Rough figures, taken from calculations and perturbed at random.

The approximate HSE06 data give the electron barrier from Si into GaP for the heterojunction formed by GaP on (001)-oriented Si as about 0.24 eV.
Approximate HSE06 metastable acceptor ionization energy (0/1−) for substitutional S on the O site adjacent to substitutional Li on the Zn site in wurtzite ZnO: 0.6 eV.
This section concerns As on Si's site next to P on Si's site in zinc-blende SiGe (F-43m, an ordered alloy) (remark: As_Si–P_Si(+1) can rearrange into a lower defect; As_Si–P_Si can rearrange into a lower defect; P_Si(+1) can rearrange into a lower defect), whose pair binding energy (neutral pair from neutral constituents, energy cost of separating the pair) in approximate HSE06 is about -0.04 eV.
When amorphous Al2O3 covered by Ni3Mg (remark: a learned potential made the glass) is treated with approximate r²SCAN, the W_sep (unrelaxed) is 1.44 J/m^2.
Note on substitutional Y on the Zr site adjacent to substitutional Sr on the Hf site in ordered Hf0.5Zr0.5O2 (No. 7, ordered alloy phase) (remark: the host may rearrange around Sr_Hf–Y_Zr(0)): pair binding energy (neutral pair from neutral constituents, energy cost of separating the pair) with approximate HSE06 is about 0.86 eV.
Note that the approximate r²SCAN metastable trap level Et − Ev (1−/2−) for an oxygen–hafnium divacancy in ordered Hf0.5Zr0.5O2 (No. 7, ordered alloy phase) is 0.24 eV.
The 3D migration energy barrier Em that approximate r²SCAN assigns to migration of the Si interstitial in zinc-blende BAs (doubly positive) (remark: In r2SCAN a form with the displaced host atom further from the guest, or the host further rearranged, lies up to 0.8 eV below the lowest compact form) is about 1.21 eV.
The approximate HSE06 prediction for the pair binding energy (neutral pair from neutral constituents, energy cost of separating the pair) of substitutional Ca on the Al site adjacent to substitutional Be on the Al site in wurtzite AlN (No. 186) is about 0.86 eV.
For Pbam Ca2SnO4(111) with a P42/mnm GeO2(101) overlayer, the electron barrier from Ca2SnO4 into GeO2 at the approximate r2SCAN+rVV10 with HSE06 band edges level of theory is about -0.7 eV.
Approximate LDA (VASP, on a learned potential's structure, mesh ang: 32) segregation energy per point defect for a Σ19(331) grain boundary in Cu (structure 2) with O at interstitial site 1: -1.4 eV.
The pair binding energy (Al_Si (q = 0) + O_i (q = 0) -> (Al_Si–O_i) (q = 0), energy cost of separating the pair) for an O interstitial adjacent to substitutional Al on the Si site in β-Si3N4, according to approximate r²SCAN, is about 0.66 eV.
According to approximate r2SCAN+rVV10 with HSE06 band edges, the electron barrier from InNbO4 into CdSe for P2/c InNbO4(110) with a F-43m CdSe(110) overlayer equals -1.60 eV.
Approximate PBE0 pair binding energy (Hf_Y (q = +1) + V_Y (q = 0) -> (Hf_Y–V_Y) (q = +1), energy cost of separating the pair) for a missing Y atom adjacent to substitutional Hf on the Y site in bixbyite Y2O3 (remark: the host may rearrange around Hf_Y–v_Y(+1)): 0.4 eV.
Applied to Immm Sr2PdO3(001) on P63/mmc MoTe2(0001), approximate r2SCAN+rVV10 with HSE06 band edges gives the hole barrier from Sr2PdO3 into MoTe2 as about -0.04 eV.
Going by approximate r²SCAN, the E_seg (relative to bulk Si0.75Ge0.25) for Si0.75Ge0.25 on (001) Si with Zn substitution for either Ge or Si at the interface (0.84·10¹⁴ at./cm²) (remark: the alloy is an ordered stand-in) should be about 0.10 eV.
Within approximate r²SCAN, the intergranular segregation free energy for I in Ti at 500 K comes to -0.68 eV.
Within the approximate r2SCAN+rVV10 with HSE06 band edges approximation, the electron barrier from LiCl into PdSe for Fm-3m LiCl(100) with a P42/mbc PdSe(001) overlayer takes the value about -4.22 eV.
